Crystal & Method & Remark & Static relative permittivity εr \\
\hline
amorphous barium aluminum boron oxide (Ba₀.₄₄Al₀.₃₆B₀.₂O₁.₂₈) & ML-r2SCAN & a learned potential made the glass & 11 \\
amorphous SiTiSrON (22.6 at.% Si, 11.8 at.% Ti, 2.6 at.% Sr, 46 at.% O and 17 at.% N) & ML-r2SCAN & a learned potential made the glass & 10 \\